{"compound": "triclinic C7H9AgF4O4S2", "space_group": "P-1", "method": "ML-r²SCAN+rVV10", "m_e* [m₀]": 5.9}
{"compound": "Ga2O2NCl5", "space_group": "P-1", "method": "ML-r²SCAN+rVV10", "m_e* [m₀]": 23.3}
{"compound": "Ba10Ca5Hf6P18", "space_group": "P-1", "method": "ML-r2SCAN meta-GGA", "m_e* [m₀]": 0.94}
{"compound": "monoclinic KH5V2O8", "space_group": "P21/c", "method": "ML-r2SCAN meta-GGA", "m_e* [m₀]": 13.7}